# Predictions of a model fitted to DFT for possibly hypothetical materials (not simulated directly)

Task: estimate the ML-r²SCAN result for Hf₉SrBa₂ (space group R3̄m).
Answer: colour CIELAB (L*) 78.2

Q: What does ML-r²SCAN give for Mn2Sn3Ge (space group Pmm2)?
A: The colour CIELAB (L*) is 83.4.

Task: estimate the ML-r²SCAN result for SnRe₆Ge (space group P4/mmm).
Answer: colour CIELAB (L*) 80.0

Task: estimate the ML-r²SCAN result for AgFe₄In₃Cs (space group Pc).
Answer: colour CIELAB (L*) 76.1

Q: What does ML-r²SCAN give for YPd3Cu2 (space group Cmmm)?
A: The colour CIELAB (L*) is 80.3.

Task: estimate the ML-r²SCAN result for MgCoZr₂ (space group P2₁/m).
Answer: colour CIELAB (L*) 78.6

Task: estimate the ML-r²SCAN result for Cu₃In₁₅Mg₃₄La₄Sr₃ (space group P3̄m1).
Answer: colour CIELAB (L*) 86.5

Q: What does ML-r²SCAN give for Mn2CoPt (space group P4/mmm)?
A: The colour CIELAB (L*) is 77.8.

Q: What does ML-r²SCAN give for BaRh3Ga5 (space group Cmcm)?
A: The colour CIELAB (L*) is 78.5.

Task: estimate the ML-r²SCAN result for CoAl2Si (space group Cmcm).
Answer: colour CIELAB (L*) 77.2

Task: estimate the ML-r²SCAN result for Ni₃CoP₈ (space group R3̄).
Answer: colour CIELAB (L*) 78.0

Task: estimate the ML-r²SCAN result for Ba2CuPd2 (space group C2/m).
Answer: colour CIELAB (L*) 71.2

Task: estimate the ML-r²SCAN result for SrYFe2P2 (space group P-4).
Answer: colour CIELAB (L*) 71.1

Task: estimate the ML-r²SCAN result for ZnIr₄Y₂Ge₃ (space group P1̄).
Answer: colour CIELAB (L*) 76.0

Task: estimate the ML-r²SCAN result for HgAu₇ (space group R3̄m).
Answer: colour CIELAB (L*) 85.5

Q: What does ML-r²SCAN give for Rh₃NbSc₄ (space group P4/mmm)?
A: The colour CIELAB (L*) is 76.2.